Machine-learning estimates, not calculations

crystal & system & theory & remark & (2+/+) charge transition level above the VBM [eV] \\
\hline
baddeleyite (ZrO2) & defect pair of aluminum substituting for zirconium and boron substituting for zirconium & ML-predicted HSE06 hybrid DFT & shallow levels aren't counted & 0.66 \\